Estimated by a model fitted to DFT

At the estimated r2SCAN+rVV10 level, Ni3P(110) deposited on ThNi2(0001) shows an interface separation energy of 3.5 J/m².